Estimates, from a fitted model

For each compound: ML-estimated elastic constant C33 [gigapascals]; ML-estimated linear thermal expansion coefficient [10⁻⁶/K]
Ge1 O4 Te2, 94, 12.6
Nb1 Pd2, 340, 9.7
Na2NdTa2AlO9, 226, 9.6
TlMnBr3, 44.4, 25.3
B2Ga, 287, 11.4
potassium tribromide, 26.8, 46.6
Ge1 O4 Ti1, 370, 6.9
YCeCo4B4, 226, 8.8
Ho1 Zr1, 93, 8.3
Li1 O6, 37.9, 35.4
BeP2, 166, 5.7
As1 Bi1 S4, 41.9, 15.1
K3CsCr2O8, 49.4, 33.3
Fe0.9Mg0.1CO3, 136, 11.3
Ti3Sn, 217, 11.6
C2 Ca1 Mn1 O6, 109, 14.0
Pr0.8Dy0.2, 60, 11.3
Al1 Mn2 O10 Sn2 V1, 216, 7.5
LaCu4Al8, 204, 15.0
SrPtF6 (R-3m), 96, 21.0
Mg0.02Cr0.98CO3, 159, 9.7
Er0.95Gd0.05VO4, 309, 4.5